* Y$_{2}$Cr$_{3}$O$_{12}$ in C2/c: ML-r2SCAN Debye temperature θ$_{D}$ from the average phonon frequency 784 K
* Li4Tb9Lu3Al8S32 in Amm2: ML-r2SCAN Debye temperature θ$_{D}$ from the average phonon frequency 445 K
* Ba2LaTaO6 in Fm-3m: ML-r2SCAN Debye temperature θ$_{D}$ from the average phonon frequency 496 K
* Ba2Ti5W2O14 in P4/mmm: ML-r2SCAN Debye temperature θ$_{D}$ from the average phonon frequency 649 K